Surrogate-model predictions

* polar orthorhombic HfO2, Mn atom at an interstitial site in the +4 charge state: surrogate r2SCAN migration energy 2.91 eV
* bulk 2H-MoS2, Re replacing a Mo atom beside Ag on the Mo site: ML-estimated HSE06 binding energy of the neutral pair 1.17 eV
* monoclinic ZrO2, single O interstitial and one Fe atom in an interstitial position side by side: ML-predicted HSE06 binding energy (positive if they attract) (Fermi level at the conduction band's bottom) 0.09 eV
* 4H-SiC in P63mc, F at an interstitial site neighboring vanadium at an interstitial site: surrogate HSE06 hybrid DFT binding energy (positive if they attract) (F_i(-1) + vanadium_i(0) → F_i–vanadium_i(-1)) 0.74 eV
* InGaZnO4 in P2/m, F_O-W_In pair, an ordered alloy: surrogate HSE06 (remark: shallow levels aren't counted) position of the +4/+3 level above the VBM 1.73 eV
* Hf0.5Zr0.5O2 in hafnia's polar orthorhombic form, with Hf and Zr in alternate (001) planes, As in interstitial configuration in charge state +3: ML-estimated r2SCAN long-range migration barrier 1.97 eV
* Sc2O3 in Ia-3, W migration by the interstitial mechanism, bixbyite, charge +6: estimated r2SCAN rate-limiting migration barrier 2.5 eV
* hexagonal La2O3, nearest-neighbor pair of a Li_La substitution and Be in place of one La atom: surrogate HSE06 (remark: shallow levels aren't counted) -4/-5 thermodynamic level (from VBM) 5.29 eV
* bromellite (BeO), In on Be's site next to Na on Be's site: estimated HSE06 binding energy when E_F lies at the conduction band's bottom -0.43 eV
* LiTaO3 in R3c, interstitial Se, q = 0, rhombohedral: ML-predicted r2SCAN diffusion barrier 0.79 eV
* rhombohedral LaAlO3, nearest-neighbor pair of a N_O substitution and molybdenum substituting for lanthanum: ML-estimated HSE06 (remark: shallow levels aren't counted) transition level above valence band (+1/0) 2.85 eV
* beta-Si3N4, complex of a Fe_Si substitution and Hf on the Si site: estimated HSE06 (remark: shallow levels aren't counted) -2/-3 thermodynamic level (from VBM) 5.6 eV
* wurtzite GaN, extra C atom between lattice sites in the first coordination shell of S occupying one N site: surrogate HSE06 energy gain upon S_N(+1) + C_i(-1) → S_N–C_i(0) 0.58 eV
* zinc-blende BAs, N_i defect immediately neighbouring the Li-on-B substitution: surrogate HSE06 (remark: shallow levels aren't counted) (0/-1) level measured from the valence band maximum 0.51 eV
* WSe2, Hf_int^+2, bulk 2H: ML-r2SCAN migration enthalpy 1.74 eV
* C-type Y2O3, Hf on Y's site next to P on O's site: estimated HSE06 binding energy for Hf_Y(+1) + P_O(+5) → Hf_Y–P_O(+6) -0.72 eV